Estimates from a network trained on simulations for materials that may not exist (not simulated directly):

At the ML-HSE06+SOC level, the interface of In₀.₂₅Al₀.₇₅As₀.₃₁₂₅P₀.₆₈₇₅ with GaAs₁₋ₓPₓ (x = 0.875) grown on GaAs(110) (remark: this method failed a lab check) shows a valence band lineup (In₀.₂₅Al₀.₇₅As₀.₃₁₂₅P₀.₆₈₇₅ measured from GaAs₀.₁₂₅P₀.₈₇₅) of -0.4 eV.
At the ML-HSE06+SOC level, the interface of InₓGa₁₋ₓSb (x = 0.25) with AlAs₁₋ₓSbₓ (x = 0.6875) grown on AlSb(001) (remark: this method failed a lab check) shows a valence band lineup (In₀.₂₅Ga₀.₇₅Sb measured from AlAs₀.₃₁₂₅Sb₀.₆₈₇₅) of 0.5 eV.
At the ML-HSE06+SOC level, the interface of Al₀.₀₆₂₅Ga₀.₉₃₇₅As₀.₁₈₇₅Sb₀.₈₁₂₅ with AlAs₁₋ₓSbₓ (x = 0.625) grown on InP(110) (remark: this method failed a lab check) shows a valence band lineup (Al₀.₀₆₂₅Ga₀.₉₃₇₅As₀.₁₈₇₅Sb₀.₈₁₂₅ measured from AlAs₀.₃₇₅Sb₀.₆₂₅) of 0.6 eV.
At the ML-HSE06+SOC level, the interface of Hg₀.₁₂₅Cd₀.₈₇₅S₀.₈₇₅Se₀.₁₂₅ with InₓGa₁₋ₓAs (x = 0.5) grown on GaAs(001) (remark: this method failed a lab check) shows a valence band lineup (Hg₀.₁₂₅Cd₀.₈₇₅S₀.₈₇₅Se₀.₁₂₅ measured from In₀.₅Ga₀.₅As) of -1.2 eV.
According to ML-HSE06+SOC, the interface of GaAs₁₋ₓPₓ (x = 0.375) with AlₓGa₁₋ₓAs (x = 0.625) grown on In₀.₄₃₇₅Al₀.₅₆₂₅As₀.₇₅P₀.₂₅(110) (remark: this method failed a lab check) has a valence band lineup (GaAs₀.₆₂₅P₀.₃₇₅ measured from Al₀.₆₂₅Ga₀.₃₇₅As) of 0.3 eV.
According to ML-HSE06+SOC, Al0.25Ga0.75As0.375P0.625/InP on GaAs(001) (remark: this method failed a lab check) has a valence band lineup (Al₀.₂₅Ga₀.₇₅As₀.₃₇₅P₀.₆₂₅ measured from InP) of 0.0 eV.
At the ML-HSE06+SOC level, the interface of InₓAl₁₋ₓP (x = 0.3125) with In₀.₃₁₂₅Al₀.₆₈₇₅P₀.₈₇₅Sb₀.₁₂₅ grown on ZnS(001) (remark: this method failed a lab check) shows a valence band lineup (In₀.₃₁₂₅Al₀.₆₈₇₅P measured from In₀.₃₁₂₅Al₀.₆₈₇₅P₀.₈₇₅Sb₀.₁₂₅) of -0.6 eV.
According to ML-HSE06+SOC, the interface of InₓGa₁₋ₓAs (x = 0.75) with InₓAl₁₋ₓSb (x = 0.5625) grown on GaSb(001) (remark: this method failed a lab check) has a valence band lineup (In₀.₇₅Ga₀.₂₅As measured from In₀.₅₆₂₅Al₀.₄₃₇₅Sb) of -0.5 eV.
According to ML-HSE06+SOC, the interface of In₀.₆₂₅Al₀.₂₅Ga₀.₁₂₅As with In₀.₃₁₂₅Al₀.₆₈₇₅As₀.₈₇₅P₀.₁₂₅ grown on In₀.₂₅Ga₀.₇₅As(001) (remark: this method failed a lab check) has a valence band lineup (In₀.₆₂₅Al₀.₂₅Ga₀.₁₂₅As measured from In₀.₃₁₂₅Al₀.₆₈₇₅As₀.₈₇₅P₀.₁₂₅) of 0.4 eV.
At the ML-HSE06+SOC level, the interface of GaAs₁₋ₓSbₓ (x = 0.75) with In₀.₆₈₇₅Al₀.₁₂₅Ga₀.₁₈₇₅As₀.₁₈₇₅P₀.₈₁₂₅ grown on InP(001) (remark: this method failed a lab check) shows a valence band lineup (GaAs₀.₂₅Sb₀.₇₅ measured from In₀.₆₈₇₅Al₀.₁₂₅Ga₀.₁₈₇₅As₀.₁₈₇₅P₀.₈₁₂₅) of 1.0 eV.
At the ML-HSE06+SOC level, In0.1875Ga0.8125As/Si0.96875Sn0.03125 on Ge(110) (remark: this method failed a lab check) shows a valence band lineup (In₀.₁₈₇₅Ga₀.₈₁₂₅As measured from Si₀.₉₆₈₇₅Sn₀.₀₃₁₂₅) of 0.1 eV.
At the ML-HSE06+SOC level, the interface of Si₀.₈₁₂₅Ge₀.₀₆₂₅Sn₀.₁₂₅ with Si₁₋ₓGeₓ (x = 0.09375) grown on Si₀.₅Ge₀.₅(001) (remark: this method failed a lab check) shows a valence band lineup (Si₀.₈₁₂₅Ge₀.₀₆₂₅Sn₀.₁₂₅ measured from Si₀.₉₀₆₂₅Ge₀.₀₉₃₇₅) of 0.2 eV.
At the ML-HSE06+SOC level, the interface of In₀.₂₅Ga₀.₇₅As₀.₆₈₇₅Sb₀.₃₁₂₅ with AlₓGa₁₋ₓSb (x = 0.6875) grown on InAs(001) (remark: this method failed a lab check) shows a valence band lineup (In₀.₂₅Ga₀.₇₅As₀.₆₈₇₅Sb₀.₃₁₂₅ measured from Al₀.₆₈₇₅Ga₀.₃₁₂₅Sb) of 0.1 eV.
At the ML-HSE06+SOC level, the interface of Si₁₋ₓGeₓ (x = 0.9375) with Si₁₋ₓGeₓ (x = 0.40625) grown on Si₀.₂₅Ge₀.₇₅(001) (remark: this method failed a lab check) shows a valence band lineup (Si₀.₀₆₂₅Ge₀.₉₃₇₅ measured from Si₀.₅₉₃₇₅Ge₀.₄₀₆₂₅) of 0.4 eV.
According to ML-HSE06+SOC, the interface of HgₓCd₁₋ₓS (x = 0.5) with HgₓMg₁₋ₓSe (x = 0.4375) grown on ZnTe(110) (remark: this method failed a lab check) has a valence band lineup (Hg₀.₅Cd₀.₅S measured from Hg₀.₄₃₇₅Mg₀.₅₆₂₅Se) of 0.1 eV.
At the ML-HSE06+SOC level, ZnS0.375Te0.625/Zn0.8125Mg0.1875S0.4375Se0.5625 on InP(001) (remark: this method failed a lab check) shows a valence band lineup (ZnS₀.₃₇₅Te₀.₆₂₅ measured from Zn₀.₈₁₂₅Mg₀.₁₈₇₅S₀.₄₃₇₅Se₀.₅₆₂₅) of 0.8 eV.
At the ML-HSE06+SOC level, the interface of indium phosphide with AlₓGa₁₋ₓSb (x = 0.25) grown on InAs(001) (remark: this method failed a lab check) shows a valence band lineup (InP measured from Al₀.₂₅Ga₀.₇₅Sb) of -0.8 eV.
At the ML-HSE06+SOC level, Al0.1875Ga0.8125Sb/GaAs0.25Sb0.75 on InP(001) (remark: this method failed a lab check) shows a valence band lineup (Al₀.₁₈₇₅Ga₀.₈₁₂₅Sb measured from GaAs₀.₂₅Sb₀.₇₅) of 0.1 eV.
According to ML-HSE06+SOC, the interface of In₀.₀₆₂₅Al₀.₆₈₇₅Ga₀.₂₅N with MgₓZn₁₋ₓO (x = 0.25) grown on GaN(101̄0) (remark: this method failed a lab check) has a valence band lineup (In₀.₀₆₂₅Al₀.₆₈₇₅Ga₀.₂₅N measured from Mg₀.₂₅Zn₀.₇₅O) of -0.2 eV.
At the ML-HSE06+SOC level, ZnTe/Al0.125Ga0.875P on GaAs0.125P0.875(110) (remark: this method failed a lab check) shows a valence band lineup (ZnTe measured from Al₀.₁₂₅Ga₀.₈₇₅P) of 1.1 eV.
According to ML-HSE06+SOC, the interface of InₓGa₁₋ₓN (x = 0.25) with AlₓGa₁₋ₓN (x = 0.375) grown on AlN(0001) (remark: this method failed a lab check) has a valence band lineup (In₀.₂₅Ga₀.₇₅N measured from Al₀.₃₇₅Ga₀.₆₂₅N) of 0.7 eV.
At the ML-HSE06+SOC level, the interface of AlAs₁₋ₓPₓ (x = 0.4375) with InₓGa₁₋ₓP (x = 0.9375) grown on In₀.₃₇₅Al₀.₆₂₅As(001) (remark: this method failed a lab check) shows a valence band lineup (AlAs₀.₅₆₂₅P₀.₄₃₇₅ measured from In₀.₉₃₇₅Ga₀.₀₆₂₅P) of -0.1 eV.
At the ML-HSE06+SOC level, the interface of mercury telluride with GaAs₁₋ₓSbₓ (x = 0.875) grown on InSb(110) (remark: this method failed a lab check) shows a valence band lineup (HgTe measured from GaAs₀.₁₂₅Sb₀.₈₇₅) of -0.4 eV.
At the ML-HSE06+SOC level, Si/Ge0.90625Sn0.09375 on Ge(110) (remark: this method failed a lab check) shows a valence band lineup (Si measured from Ge₀.₉₀₆₂₅Sn₀.₀₉₃₇₅) of -0.8 eV.